Surrogate-model predictions

Crystal & Theory & Remark & Work of separation [J/m²] \\
\hline
film of TiN(100) on Ca$_4$Al$_6$O$_{13}$(100) & surrogate r²SCAN+rVV10 & this method failed a lab check: work of separation & 0.85 \\
film of hexagonal La(0001) on Cu$_2$HgGeS$_4$(110) & surrogate r²SCAN+rVV10 & this method failed a lab check: work of separation & 2.56 \\
film of cubic NbN(100) on RbN$_3$(001) & surrogate r²SCAN+rVV10 & this method failed a lab check: work of separation & 0.71 \\
film of CoB(210) on Sb$_2$S$_3$(101) & surrogate r²SCAN+rVV10 & this method failed a lab check: work of separation & 1.38 \\
film of Yb(111) on Bi$_4$Se$_3$(0001) & surrogate r²SCAN+rVV10 & - & 1.36 \\
film of ZrGe$_2$(010) on SrGa$_4$O$_7$(110) & surrogate r²SCAN+rVV10 & this method failed a lab check: work of separation & 1.99 \\
R-3m CuAlO2(01-12) on Pna21 BiInO3(100) & surrogate r²SCAN+rVV10 & - & 1.59 \\
film of V$_3$Sb(100) on NaLuS$_2$(10-14) & surrogate r²SCAN+rVV10 & this method failed a lab check: work of separation & 1.16 \\
film of Pt(111) on Na(100) & surrogate r²SCAN+rVV10 & - & 2.05 \\
film of AlB2-type YSi$_2$(11-20) on Hf$_5$Si$_3$(0001) & surrogate r²SCAN+rVV10 & - & 2.95 \\
film of RbI(100) on Cs$_2$TeCl$_6$(111) & surrogate r²SCAN+rVV10 & - & 0.17 \\
Pm-3m ScAl3(110) on Fm-3m SrSe(100) & surrogate r²SCAN+rVV10 & this method failed a lab check: work of separation & 0.64 \\
film of SrRuO$_3$(100) on perovskite CaSnO$_3$(001) & surrogate r²SCAN+rVV10 & this method failed a lab check: work of separation & 3.25 \\
LaCrO3(100) covered by BaO2(001) & surrogate r²SCAN+rVV10 & - & 0.86 \\
BaSnF6(10-10) covered by Au(100) & surrogate r²SCAN+rVV10 & this method failed a lab check: work of separation & 0.3 \\
film of BaNiF$_6$(11-20) on Ba$_2$PCl(10-14) & surrogate r²SCAN+rVV10 & - & 2.45 \\